Machine-learning estimates, not calculations

1. Fm-3m MgO(100) on P212121 KAs(001): estimated r2SCAN+rVV10 work of separation 0.3 J/m²
2. F-43m BAs(100) on Fm-3m KBr(100): estimated r2SCAN+rVV10 work of separation 0.3 J/m²
3. CdSiAs₂ (101) on top of LiAlSi (110): estimated r2SCAN+rVV10 work of separation 0.9 J/m²
4. CuAl₂ (211) on top of RbAu (110): estimated r2SCAN+rVV10 (remark: this method failed a lab check: work of separation) work of separation 1.3 J/m²
5. Se (10-10) on top of wurtzite CuI (10-10): estimated r2SCAN+rVV10 work of separation 0.3 J/m²
6. P6/mmm TiB2(10-11) on Pnma BaBr2(001): estimated r2SCAN+rVV10 (remark: this method failed a lab check: work of separation) work of separation 0.7 J/m²
7. Pm-3m SrMg(100) on Cmcm Zr3AlN(001): estimated r2SCAN+rVV10 work of separation 2 J/m²
8. LiZnP (110) on top of ThOTe (001): estimated r2SCAN+rVV10 work of separation 0.3 J/m²
9. CuScS₂ (11-20) on top of HgCdTe₂ (112) [zincblende (110)]: estimated r2SCAN+rVV10 work of separation 0.6 J/m²
10. GeSe (001) on top of GaSb (110): estimated r2SCAN+rVV10 work of separation 0.4 J/m²
11. Hf₂N₂S (01-11) on top of BaWO₄ (101): estimated r2SCAN+rVV10 work of separation 0.8 J/m²
12. Ti₃O (10-10) on top of BeO (0001)A: estimated r2SCAN+rVV10 (remark: this method failed a lab check: work of separation) work of separation 1.9 J/m²
13. CsPbCl₃ (110) on top of hexagonal MoS₂ (0001): estimated r2SCAN+rVV10 work of separation 0.2 J/m²
14. Ta (111) on top of Na₂S (111): estimated r2SCAN+rVV10 (remark: this method failed a lab check: work of separation) work of separation 1.7 J/m²
15. Pd₁₃Te₃ (100) on top of TaAs (001): estimated r2SCAN+rVV10 work of separation 4.1 J/m²
16. In (101) on top of Ba₂BiSbO₆ (0001): estimated r2SCAN+rVV10 (remark: this method failed a lab check: work of separation) work of separation 1 J/m²
17. P63/mmc Ti3Al(0001) on P-6m2 NbN(10-10): estimated r2SCAN+rVV10 work of separation 4.1 J/m²
18. TbTe (100) on top of Cd (10-10): estimated r2SCAN+rVV10 work of separation 0.8 J/m²
19. P63/mmc Ti2GaN(0001) on P213 PdGa(111): estimated r2SCAN+rVV10 work of separation 4 J/m²
20. MoSi₂ (110)–Cu (111) interface: estimated r2SCAN+rVV10 (remark: this method has passed no lab check, and failed one on pairs that react) work of separation 3.3 J/m²
21. TiRu (100) on top of InGaO₃ (0001): estimated r2SCAN+rVV10 (remark: this method failed a lab check: work of separation) work of separation 3.2 J/m²
22. P-3m1 Sc2C(01-11) on P63/mmc NiSb(10-10): estimated r2SCAN+rVV10 work of separation 2.2 J/m²
23. WB (001) on top of ZrB₂ (10-11): estimated r2SCAN+rVV10 work of separation 4.2 J/m²
24. KDyS₂ (0001) on top of Ag₂BaSnSe₄ (010): estimated r2SCAN+rVV10 work of separation 0.3 J/m²